# Estimates from a network trained on simulations for known or invented materials (not first-principles results)

## amorphous Mg60Al25Ga8Ti7 oxide
ML-DFT (r2SCAN) results
remark: a learned potential made the glass
ΔEf: -2.88 eV per atom

## Al₂₇.₃Ta₆.₃Hf₃.₃O₆₃.₂ glass
ML-DFT (r2SCAN) results
remark: a learned potential made the glass
ε(0): 11.3

## CdH₂₃C₂₈Br₂NO₃ in #62
ML-hybrid DFT (HSE06) results
estimated band-gap energy: 3.14 eV

## Bi2I3Cl3 in P-6
ML-DFT (r2SCAN) results
average lattice thermal conductivity κL at 300 K without isotope scattering (Boltzmann transport equation, r2SCAN): 0.41 W m-1 K-1

## GaSb(001)/Pd₃B interface
ML-DFT (r2SCAN) results
specific interfacial energy: 0.03 J m⁻²

## Sc3Zn2Ni12AgRh6 in P31m
ML-DFT (r2SCAN) results
free-carrier plasma frequency: 3.02 eV

## C₁₈NbTa₃₅TiZn₁₇ in #156, (011̄1) facet
ML-DFT (r2SCAN) results
surface energy per unit area: 2.35 J m⁻²

## Ag₃NbS₄ (silver niobium sulfide) in #215, carbon interstitial
ML-r²SCAN+rVV10 with HSE06 band edges results
remark: further charges may be stable
(−/0) level relative to the valence band maximum: 1.70 eV

## intermetallic CuAg₂Zn₆ in #71
ML-DFT (r2SCAN) results
ΔEf: 0.01 eV per atom

## In₁₇Ge₁₇Te₂.₂O₆₃.₈ glass
ML-r²SCAN+rVV10 results
remark: a learned potential made the glass
energy of formation: -1.74 eV per atom

## As₂GeHf₃Ru₃ in #189, (213̄0) facet
ML-DFT (r2SCAN) results
adsorption energy E_ads of N at the r2SCAN level: -1.88 eV

## In₀.₃₁₂₅Al₀.₃₁₂₅Ga₀.₃₇₅As₀.₅Sb₀.₅/Hg₀.₀₆₂₅Cd₀.₉₃₇₅Se heterojunction on a (110) GaSb substrate
ML-HSE06 with spin–orbit coupling results
remark: this method failed a lab check
barrier height for holes going from In₀.₃₁₂₅Al₀.₃₁₂₅Ga₀.₃₇₅As₀.₅Sb₀.₅ to Hg₀.₀₆₂₅Cd₀.₉₃₇₅Se: 1.08 eV

## Sc₀.₇La₀.₃O₁.₅ on InAs
ML-r²SCAN with hybrid band edges results
remark: a learned potential made the glass; this method failed a lab check
conduction band offset (Sc₀.₇La₀.₃O₁.₅ relative to InAs): 3.38 eV

## Sr15Hf7V2O32 in P-1, interstitial Sr
ML-hybrid DFT (HSE06) results
remark: further charges may be stable
(0/+) level relative to the valence band maximum: 3.07 eV

## tantalum-silicon-selenium glass (41 at.% Ta, 31 at.% Si and 28 at.% Se)
ML-r²SCAN+rVV10 results
remark: a learned potential made the glass
ρ: 9.26 g/cm³

## Ga9Si2Hg4Ge2Te8Pd9 in P4mm
ML-OFR2 results
ΔEf: -0.33 eV per atom

## Ba2MgSe3 in Pnma, (101) surface
ML-DFT (r2SCAN) results
valence band maximum below the vacuum level: 4.16 eV

## ZnGeO₃ (zinc metagermanate) in #67, (010) facet
ML-RPBE results
adsorption energy of atomic hydrogen at the GGA-RPBE level: 0.96 eV

## AtLi₇N₂ in #160, (011̄5) facet, from the bulk band edges
ML-DFT (r2SCAN) results
valence band maximum below the vacuum level: 3.61 eV

## intermetallic Sc₅Sn₂ in #15
ML-DFT (r2SCAN) results
ΔEf: -0.51 eV per atom

## TaSe₂/1L phosphorene contact
ML-r²SCAN+rVV10 results
Wad (unrelaxed): 0.30 J m⁻²

## Ag2AlBSe4 in P-6m2
ML-DFT (r2SCAN) results
orientation-averaged linear expansion coefficient α(300 K): 9.9 ×10⁻⁶ K⁻¹

## NbRu(101) grown on TiSi₂(111) [Fddd]
ML-r²SCAN+rVV10 results
remark: this method failed a lab check
ideal work of separation: 3.78 J m⁻²

## Ge₂₀.₈Mg₇.₅Sn₇.₅O₆₄.₂ glass
ML-DFT (r2SCAN) results
remark: a learned potential made the glass
ε(0): 9.6